Estimated by a model fitted to DFT

We ran ML-predicted r2SCAN+rVV10 on Au(111) on an aluminium diboride-structured ScB2(10−11) substrate (remark: this method has passed no lab check, and failed one on pairs that react) and found that its work of separation is 2.7 J/m².
When Ti(0001) on a shcherbinaite-structured V2O5(001) substrate is calculated with ML-predicted r2SCAN+rVV10 (remark: this method failed a lab check: a work of adhesion's change between two substrates), the work of separation is 4.8 J/m².
We ran ML-predicted r2SCAN+rVV10 on I4/mmm Y2BiO2(103) on R-3m CuAlO2(01-12) (remark: this method failed a lab check: work of separation) and found that its work of separation is 1 J/m².
We ran ML-predicted r2SCAN+rVV10 on trigonal Ag2F(01-11) grown on tetragonal Na2HgO2(001) (remark: this method failed a lab check: work of separation) and found that its work of separation is 0.5 J/m².
When cubic ZrRh3(111) grown on orthorhombic Cu2SnTe3(121) is calculated with ML-predicted r2SCAN+rVV10, the work of separation is 2.7 J/m².
When Fddd TiSi2(111) on Pm-3m MgPd(110) is calculated with ML-predicted r2SCAN+rVV10, the work of separation is 2.4 J/m².
When TiO2(101) [I4_1/amd] grown on orthorhombic TlAgTe(101) is calculated with ML-predicted r2SCAN+rVV10, the work of separation is 0.4 J/m².
We ran ML-predicted r2SCAN+rVV10 on tetragonal ZnSiAs2(110) grown on orthorhombic InGaN2(100) [wurtzite (11-20)] and found that its work of separation is 1.4 J/m².
When cubic Nb(110) grown on cubic TiIr3(100) is calculated with ML-predicted r2SCAN+rVV10, the work of separation is 6.4 J/m².
We ran ML-predicted r2SCAN+rVV10 on hexagonal Ca5P3O12F(0001) grown on orthorhombic PbBr2(001) and found that its work of separation is 0.4 J/m².
We ran ML-predicted r2SCAN+rVV10 on tetragonal HfH2(112) grown on tetragonal ZrO2(001) (remark: this method failed a lab check: work of separation) and found that its work of separation is 1.9 J/m².
We ran ML-predicted r2SCAN+rVV10 on Fd-3m ZrW2(110) on Pnnm RuSb2(110) (remark: this method failed a lab check: work of separation) and found that its work of separation is 3.6 J/m².
We ran ML-predicted r2SCAN+rVV10 on hexagonal CoSn(0001) grown on rhombohedral Ti8C5(01-12) and found that its work of separation is 3.6 J/m².
When hexagonal CaIn2P2(0001) grown on orthorhombic TaVO5(010) is calculated with ML-predicted r2SCAN+rVV10, the work of separation is 1.2 J/m².
When orthorhombic TiGe2(001) grown on tetragonal CuAu(001) is calculated with ML-predicted r2SCAN+rVV10, the work of separation is 2.8 J/m².
We ran ML-predicted r2SCAN+rVV10 on cubic YPd3(111) grown on monoclinic HfZrO4(001) [ferroelectric hafnia (100)] (remark: this method failed a lab check: work of separation) and found that its work of separation is 1.7 J/m².